Compound	Space group	Method	Remark	Result
single-layer Bi2Te3/TaSe2	-	ML-r2SCAN+rVV10 with HSE06 band edges	this method failed a lab check	barrier height Φ_Bn 0.32 eV
Cu2FeO7Sc2Y	P4/mmm	ML-r2SCAN+U	-	electron effective mass 6.1 mₑ
Bi2Co3Ga (20-21) surface	P6/mmm	ML-DFT-r2SCAN	-	E_vac − E_F 4.21 eV
a-Si0.38Al0.33B0.29O1.69	-	ML-r2SCAN+rVV10	a learned potential made the glass	per-atom formation energy -2.89 eV atom⁻¹